# Neural-network predictions for possibly hypothetical materials

| Formula | Space group | System | Theory | Remark | Result |
|---|---|---|---|---|---|
| amorphous Co69B13Cr12Si6 alloy | - | - | ML-DFT-r2SCAN | a learned potential made the glass | density 7.95 g/cm³ |
| Cd4SeS3 | R3m, rhombohedral | P interstitial defect, in the growth that favours it most | ML-r²SCAN+rVV10 with HSE06 band edges | further charges may be stable | formation energy with Fermi level in mid gap 2.37 eV |